Students should remember that Sc3GaS6 (space group Cmc21) has an ML-estimated fundamental band gap of 2.26 eV.

The ML-estimated band gap of Cs2PbI0.25Br5.75 equals 2.2 eV.

Mg(NdSe2)2 has an ML-estimated band gap that is 1.91 eV.

Ru0.7Os0.3Se2 is characterized by a room-temperature ML-estimated band gap of 0.05 eV.

ML-estimated band gap E_g of BaBiClS2 (P4/nmm) at 300 K: 1.09 eV

Students should remember that Nd1.7Ru0.3Se3 has an ML-estimated band gap of 0.18 eV.

Cs2Cd1.3Hg4.7S7 displays an ML-estimated energy gap of 1.7 eV.

ML-estimated band gap of Mn(SO3)2 at 300 K: 5.2 electron volts

Bear in mind that Na4PrS10Sb3 has an ML-estimated band gap E_g of 1.77 electronvolts.

So the ML-estimated band gap of YGd3O6 is 5.74 eV.

PNa(IO4)2 has an ML-estimated band gap of approximately 4.2 electronvolts.

The ML-estimated E_g of Ba1.97Ca0.03NiWO6 is generally given as 3.2 eV.

Panel (b): KCdInTe3, room-temperature ML-estimated forbidden gap 2.03 eV.

RbCo3I2N3 | ML-estimated fundamental band gap | 0.38 eV

Just to confirm, the room-temperature ML-estimated bandgap of Cs0.2Na0.8H is 5.11 electron volts.

Importantly, the ML-estimated fundamental band gap of Li7In2CN5 is 3.39 eV.